Machine-learning estimates for known or invented materials (not calculations)

When BaGa$_{2}$TeSe$_{3}$ (P1, #1) is calculated with ML-r2SCAN and r2SCAN+rVV10, the index of refraction (n) is 2.5. When Ba$_{3}$Ce$_{2}$ThSb$_{6}$ (C2/m, #12) is calculated with ML-r2SCAN+SOC, the E$_{g}$ (r2SCAN+SOC) is 0.3 eV. We ran ML-r²SCAN on V$_{3}$W$_{20}$B$_{6}$ (Fm$\bar{3}$m, #225) and found that its magnetisation μ$_{0M}$ is 0.02 T. We ran ML-r2SCAN+U shifted to the HSE06 gap on LiSrCoF$_{6}$ (P2$_{1}$/c, #14) and found that its V-number is 41. When GaScO$_{3}$ (R32, #155) is calculated with ML-r²SCAN, the maximum effective transverse piezoelectric coefficient e$_{31}$,f is 0.6 C/m². When Li$_{6}$PbO$_{5}$ (I4mm, #107) is calculated with ML-r²SCAN, the largest longitudinal piezoelectric stress constant is 0.6 C/m². We ran ML-r²SCAN on Pd$_{6}$AuBi (P4/mmm, #123) and found that its reflectivity at 633 nm is 63 %. We ran ML-r2SCAN+rVV10 on CuSn$_{4}$Te$_{5}$ (I4/mmm, #139) and found that its longitudinal wave speed c$_{L}$ is 3.5 km s⁻¹.